Neural-network predictions for materials that may not exist

Sn₂OF₂ (C2/m) was studied in ML-r2SCAN+rVV10, where its effective mass of holes equals 1.40 m0. Within ML-r2SCAN, Ra₂HoAsO₆ (Fm-3m) is found to have an effective mass of holes of 2.62 m0. (SeH₃OH)₂SiF₆·2H₂O (C2/c) was studied in ML-r2SCAN+rVV10, where its effective mass of holes equals 8.3 m0. Within ML-r2SCAN, CuSiTeO₆ (C2/c) is found to have an effective mass of holes of 5.3 m0. Within ML-r2SCAN, AgAsO₃ (P-1) is found to have an effective mass of holes of 3.9 m0. WTeO₆ (Fm-3m) was studied in ML-r2SCAN, where its effective mass of holes equals 2.07 m0. Within ML-r2SCAN, Ba₆SrO₇ (R-3) is found to have an effective mass of holes of 1.37 m0. Within ML-r2SCAN+rVV10, CsKSe₃ (Cmc2₁) is found to have an effective mass of holes of 2.96 m0. Na₄SnRuO₆ (C2) was studied in ML-r2SCAN, where its effective mass of holes equals 6.9 m0. Within ML-r2SCAN, KHoP₄O₁₂ (P2₁/c) is found to have an effective mass of holes of 19.0 m0. Ca₂ZrO₄ (Pbam) was studied in ML-r2SCAN, where its effective mass of holes equals 2.54 m0. Within ML-r2SCAN, RbTaTeO6 (P2/c) is found to have an effective mass of holes of 5.0 m0. Within ML-r2SCAN, ordered LiBa₀.₅Sr₀.₅As₀.₅Sb₀.₅ (C2/c) is found to have an effective mass of holes of 0.46 m0. Within ML-r2SCAN+U, BaSr4Mn5IrO18 (C2/c) is found to have an effective mass of holes of 6.0 m0. Within ML-r2SCAN, without spin-orbit coupling, averaged at 300 K, over all directions, Lu₄GePd₂O₁₂ (P2₁/c) is found to have a mean hole effective mass mh* of 3.6 m0. Fr4Pd2Br2Cl5F5 (I4mm) was studied in ML-r2SCAN+rVV10, where its effective mass of holes equals 2.25 m0. Within ML-r2SCAN, Rb12Sc3AlF24 (Fm-3m) is found to have an effective mass of holes of 27.3 m0. Within ML-r2SCAN+rVV10, without spin-orbit coupling, averaged at 300 K, over all directions, MgBe₃Zn₂Se₆ (P2₁2₁2) is found to have a mean hole effective mass mh* of 0.84 m0. Within ML-r2SCAN, CuGaSeS (Cc) is found to have an effective mass of holes of 0.68 m0. Ca₆Bi₂AsN (Fm-3m) was studied in ML-r2SCAN, where its effective mass of holes equals 0.241 m0. Sc₄In₆W₉O₄₂ (P1) was studied in ML-r2SCAN, where its effective mass of holes equals 13.7 m0. Within ML-r2SCAN+rVV10, (TeF₂)(N₂O₄) (P-1) is found to have an effective mass of holes of 2.08 m0. SnWO₄ (Pnma) was studied in ML-r2SCAN, where its effective mass of holes equals 2.97 m0. LiGa5S8 (F-43m) was studied in ML-r2SCAN, where its effective mass of holes equals 1.18 m0.